## AlAs/Si0.65625Ge0.34375 on Si0.25Ge0.75(110)
ML-HSE06 + SOC results
remark: this method failed a lab check
VBO (AlAs relative to Si0.65625Ge0.34375): -0.7 eV

## CdTe/Hg0.375Cd0.625S0.3125Te0.6875, strained to CdTe (001)
ML-HSE06 + SOC results
remark: this method failed a lab check
VBO (CdTe relative to Hg0.375Cd0.625S0.3125Te0.6875): -0.1 eV

## In0.3125Ga0.6875As/InAs0.8125P0.1875 on InP(001)
ML-HSE06 + SOC results
remark: this method failed a lab check
VBO (In0.3125Ga0.6875As relative to InAs0.8125P0.1875): 0.0 eV

## In0.4375Ga0.5625P/GaAs0.75P0.25, strained to Zn0.5625Mg0.4375Se (001)
ML-HSE06 + SOC results
remark: this method failed a lab check
VBO (In0.4375Ga0.5625P relative to GaAs0.75P0.25): -0.4 eV

## In0.5625Ga0.4375As0.9375P0.0625/In0.5Al0.5As0.5P0.5, strained to In0.25Al0.75As (001)
ML-HSE06 + SOC results
remark: this method failed a lab check
VBO (In0.5625Ga0.4375As0.9375P0.0625 relative to In0.5Al0.5As0.5P0.5): 0.5 eV

## Zn0.6875Cd0.3125S0.8125Te0.1875/Cd0.375Mg0.625S0.3125Se0.6875, strained to In0.49Ga0.51As (001)
ML-HSE06 + SOC results
remark: this method failed a lab check
VBO (Zn0.6875Cd0.3125S0.8125Te0.1875 relative to Cd0.375Mg0.625S0.3125Se0.6875): 0.7 eV

## In0.625Al0.3125Ga0.0625As0.75P0.25/CdSe, strained to ZnTe (110)
ML-HSE06 + SOC results
remark: this method failed a lab check
VBO (In0.625Al0.3125Ga0.0625As0.75P0.25 relative to CdSe): 0.7 eV

## AlAs0.125Sb0.875/In0.625Ga0.375As0.5625Sb0.4375, strained to GaSb (001)
ML-HSE06 + SOC results
remark: this method failed a lab check
VBO (AlAs0.125Sb0.875 relative to In0.625Ga0.375As0.5625Sb0.4375): -0.2 eV

## In0.9375Al0.0625As0.5P0.5/In0.8125Al0.1875As0.75P0.25 on GaSb(110)
ML-HSE06 + SOC results
remark: this method failed a lab check
VBO (In0.9375Al0.0625As0.5P0.5 relative to In0.8125Al0.1875As0.75P0.25): 0.0 eV

## In0.125Al0.1875Ga0.6875As/GaAs0.875P0.125, strained to GaAs (110)
ML-HSE06 + SOC results
remark: this method failed a lab check
VBO (In0.125Al0.1875Ga0.6875As relative to GaAs0.875P0.125): 0.0 eV

## MgSe/Hg0.375Zn0.625S0.5625Se0.4375, strained to GaAs (110)
ML-HSE06 + SOC results
remark: this method failed a lab check
VBO (MgSe relative to Hg0.375Zn0.625S0.5625Se0.4375): -0.7 eV

## Ge0.875Sn0.125/In0.3125Ga0.6875P0.9375Sb0.0625, strained to Si0.5Ge0.5 (001)
ML-HSE06 + SOC results
remark: this method failed a lab check
VBO (Ge0.875Sn0.125 relative to In0.3125Ga0.6875P0.9375Sb0.0625): 1.1 eV

## MgS0.8125Te0.1875/In0.25Al0.75As, strained to In0.25Al0.75As (001)
ML-HSE06 + SOC results
remark: this method failed a lab check
VBO (MgS0.8125Te0.1875 relative to In0.25Al0.75As): -1.2 eV

## GaAs0.625P0.375/Al0.9375Ga0.0625As on AlP(001)
ML-HSE06 + SOC results
remark: this method failed a lab check
VBO (GaAs0.625P0.375 relative to Al0.9375Ga0.0625As): 0.3 eV

## In0.625Ga0.375As0.25P0.75/In0.4375Ga0.5625As, strained to In0.8125Ga0.1875P (001)
ML-HSE06 + SOC results
remark: this method failed a lab check
VBO (In0.625Ga0.375As0.25P0.75 relative to In0.4375Ga0.5625As): -0.3 eV

## InAs0.125P0.875/MgSe, strained to InP (001)
ML-HSE06 + SOC results
remark: this method failed a lab check
VBO (InAs0.125P0.875 relative to MgSe): 1.4 eV

## In0.8125Al0.1875Sb/InSb on InAs(001)
ML-HSE06 + SOC results
remark: this method failed a lab check
VBO (In0.8125Al0.1875Sb relative to InSb): -0.1 eV

## In0.625Ga0.375As/Hg0.125Mg0.875S, strained to AlP0.5Sb0.5 (110)
ML-HSE06 + SOC results
remark: this method failed a lab check
VBO (In0.625Ga0.375As relative to Hg0.125Mg0.875S): 2.0 eV

## Zn0.6875Cd0.3125Se/Zn0.5625Mg0.4375S0.3125Se0.6875, strained to Zn0.75Cd0.25Se (001)
ML-HSE06 + SOC results
remark: this method failed a lab check
VBO (Zn0.6875Cd0.3125Se relative to Zn0.5625Mg0.4375S0.3125Se0.6875): 0.5 eV

## In0.125Ga0.875As/Al0.375Ga0.625As0.5P0.5, strained to GaAs (001)
ML-HSE06 + SOC results
remark: this method failed a lab check
VBO (In0.125Ga0.875As relative to Al0.375Ga0.625As0.5P0.5): 0.4 eV

## Si0.9375Sn0.0625/P0.78125Ge0.09375Sn0.125, strained to Si0.5Ge0.5 (001)
ML-HSE06 + SOC results
remark: this method failed a lab check
VBO (Si0.9375Sn0.0625 relative to P0.78125Ge0.09375Sn0.125): -0.1 eV

## In0.3125Al0.6875As0.0625P0.9375/In0.25Ga0.75As, strained to GaAs (001)
ML-HSE06 + SOC results
remark: this method failed a lab check
VBO (In0.3125Al0.6875As0.0625P0.9375 relative to In0.25Ga0.75As): -0.9 eV

## Cd0.875Mg0.125S/In0.4375Al0.1875Ga0.375As on InP(001)
ML-HSE06 + SOC results
remark: this method failed a lab check
VBO (Cd0.875Mg0.125S relative to In0.4375Al0.1875Ga0.375As): -1.4 eV

## Hg0.625Mg0.375Te/Cd0.4375Mg0.5625Te, strained to CdTe (001)
ML-HSE06 + SOC results
remark: this method failed a lab check
VBO (Hg0.625Mg0.375Te relative to Cd0.4375Mg0.5625Te): 0.5 eV

## In0.4375Al0.1875Ga0.375P/AlAs0.125P0.875 on AlP0.75Sb0.25(001)
ML-HSE06 + SOC results
remark: this method failed a lab check
VBO (In0.4375Al0.1875Ga0.375P relative to AlAs0.125P0.875): 0.3 eV

## Hg0.625Zn0.375Se0.0625Te0.9375/Zn0.125Cd0.875Se0.25Te0.75, strained to CdTe (110)
ML-HSE06 + SOC results
remark: this method failed a lab check
VBO (Hg0.625Zn0.375Se0.0625Te0.9375 relative to Zn0.125Cd0.875Se0.25Te0.75): 0.4 eV

## GaAs0.4375P0.5625/InAs0.6875P0.3125 on InP(110)
ML-HSE06 + SOC results
remark: this method failed a lab check
VBO (GaAs0.4375P0.5625 relative to InAs0.6875P0.3125): 0.0 eV

## InAs0.875Sb0.125/In0.125Ga0.875Sb on Al0.3125Ga0.6875Sb(110)
ML-HSE06 + SOC results
remark: this method failed a lab check
VBO (InAs0.875Sb0.125 relative to In0.125Ga0.875Sb): -0.5 eV

## Al0.75Ga0.25As0.25Sb0.75/Hg0.3125Zn0.6875S0.9375Se0.0625, strained to GaAs (001)
ML-HSE06 + SOC results
remark: this method failed a lab check
VBO (Al0.75Ga0.25As0.25Sb0.75 relative to Hg0.3125Zn0.6875S0.9375Se0.0625): 1.7 eV

## Al0.5625Ga0.4375As0.9375Sb0.0625/In0.25Al0.75As0.5P0.5 on InP(001)
ML-HSE06 + SOC results
remark: this method failed a lab check
VBO (Al0.5625Ga0.4375As0.9375Sb0.0625 relative to In0.25Al0.75As0.5P0.5): 0.4 eV

## In0.125Ga0.875As/In0.125Ga0.875As0.3125Sb0.6875, strained to GaAs (001)
ML-HSE06 + SOC results
remark: this method failed a lab check
VBO (In0.125Ga0.875As relative to In0.125Ga0.875As0.3125Sb0.6875): -0.9 eV

## In0.25Ga0.75As0.3125Sb0.6875/InAs0.4375P0.5625, strained to GaP0.0625Sb0.9375 (001)
ML-HSE06 + SOC results
remark: this method failed a lab check
VBO (In0.25Ga0.75As0.3125Sb0.6875 relative to InAs0.4375P0.5625): 0.6 eV